Learned estimates of DFT results for materials that may not exist:

compound	space group	method	result
GaP(110)/Ni4B3 interface	-	ML-DFT-r2SCAN	specific interface energy γi 1.2 J/m²
monoclinic H3NaO3S3Ti2	Cm, No. 8	ML-r²SCAN+rVV10	compression modulus 43 GPa